Approximate values: calculated results with some random noise added.

Within the approximate r2SCAN+rVV10 with HSE06 band edges approximation, the E_c(SnS₂) - E_c(In₂Se₃-tet) for tin disulfide/In2Se3-tet bilayer takes the value about -1.04 eV.
Approximate r2SCAN+rVV10 with HSE06 band edges predicts the E_c(MoSeS) - E_c(PtSe₂) for molybdenum sulfide selenide/platinum diselenide bilayer to be -0.08 eV.
For Mo₀.₇₅W₀.₂₅Se₂/MoTeSe bilayer, we find the approximate r2SCAN+rVV10 with HSE06 band edges E_c(Mo₀.₇₅W₀.₂₅Se₂) - E_c(MoTeSe) to be 0.32 eV.
The approximate r2SCAN+rVV10 with HSE06 band edges result for the E_c(SrFI) - E_c(WSe₂) of SrFI on WSe2 is about 1.89 eV.
The approximate r2SCAN+rVV10 with HSE06 band edges number for the E_c(HfNBr) - E_c(MoTe₂) of hafnium nitride bromide/molybdenum ditelluride bilayer is -0.62 eV.
When MoSi₂N₄/PbFI bilayer is treated with approximate r2SCAN+rVV10 with HSE06 band edges, the E_c(MoSi₂N₄) - E_c(PbFI) is about 0.2 eV.
The predicted E_c(CF) - E_c(ZrNI) for carbon monofluoride/zirconium nitride iodide bilayer, using approximate r2SCAN+rVV10 with HSE06 band edges, is 0.17 eV.
